# Surrogate-model predictions for possibly hypothetical materials (not calculations)

Sr3Sc on a-HfSiO4; ML-DFT-r2SCAN (remark: a learned potential made the glass; this method failed a lab check); effective work function 3.63 eV
ordered Mg0.5Cd0.5Te(102) slab (I-42d), from the bulk band edges; ML-r²SCAN+rVV10; VBM depth below vacuum 5.88 eV
Sr2Zr3Al (P21/m); ML-DFT-r2SCAN; estimated band gap Eg 0.00 eV
Ni (nickel) (Fm-3m), isolated Ca solute atom; ML-DFT-r2SCAN; solution energy relative to the elemental solute 1.81 eV
ordered ScIn0.5Al0.5 (Fm-3m); ML-DFT-r2SCAN; bulk elastic modulus 78 GPa
BaMo4Na3O12 (Im-3); ML-DFT-r2SCAN; estimated band gap Eg 0.00 eV
BeCd2Se2S (Cmc21), Ir on Cd's site; ML-r²SCAN+rVV10 with HSE06 band edges (remark: further charges may be stable); donor level (+/0) above Ev 0.75 eV
CdSiAs2 (101) [I-42d]/RbHoSe2 (10-14) [R-3m] interface; ML-r²SCAN+rVV10 with HSE06 band edges (remark: 4f levels left out); valence-band edge of the film above that of the substrate 0.63 eV
Al2B4Hf5Ru8Sn2 (Cmm2), neutral Hf monovacancy, at the Hf-rich extreme; ML-DFT-r2SCAN; defect formation enthalpy ΔHf 3.86 eV
InMg2NaTe4 (I-42m); ML-r²SCAN+rVV10; me* 0.263 m_e
PdTe (10-10) [P6_3/mmc]/GaN (100) [F-43m] Schottky contact; ML-r²SCAN+rVV10 with HSE06 band edges (remark: this method failed a lab check); n-SBH 0.80 eV
Sr3Mn(WO4)2(OH)6·3H2O (P6_3/mmc); ML-r²SCAN+U; bulk elastic modulus 56 GPa
In0.125Ga0.875As0.75P0.25/Zn0.25Mg0.75S0.6875Se0.3125 heterojunction, (001) orientation, at the in-plane lattice constant of GaAs0.8125P0.1875; ML-HSE06+SOC (remark: this method failed a lab check); conduction-band edge of the second layer above that of the first layer 0.33 eV
AgAl3F12Tl2 (R-3m); ML-DFT-r2SCAN; estimated band gap Eg 4.28 eV
AlCu2GaTe4 (I-4), N atom occupying a Te lattice site; ML-DFT-HSE06 (remark: further charges may be stable); acceptor level (0/−) above Ev 0.03 eV
CoMnSn4 (I422); ML-DFT-r2SCAN; ωp 2.63 eV